Predictions of a model fitted to DFT for possibly hypothetical materials

Formula & Space group & Method & Wavelength of the dip in reflectivity [nm] \\
\hline
cubic palladium aluminum boride (Pd$_{20}$Al$_3$B$_6$) & Fm-3m & ML-r2SCAN meta-GGA & 525 \\
tetragonal TbBiPO & P4/nmm & ML-r2SCAN meta-GGA & 599 \\
Sr2Gd4As3O2 & I4/mmm & ML-r2SCAN meta-GGA & 608 \\
orthorhombic Cu$_8$As$_2$C & Immm & ML-r2SCAN meta-GGA & 555 \\
hexagonal V$_4$N$_2$AsS & P-6m2 & ML-r2SCAN meta-GGA & 482 \\
rhombohedral scandium platinum rhodium nitride (Sc$_{10}$Pt$_2$Rh$_4$N$_{17}$) & R-3m & ML-r2SCAN meta-GGA & 615 \\
cubic RhMgZnAl intermetallic & F-43m & ML-r2SCAN meta-GGA & 556 \\
Zn3Fe2Sn6Rh & Cm & ML-r2SCAN meta-GGA & 545 \\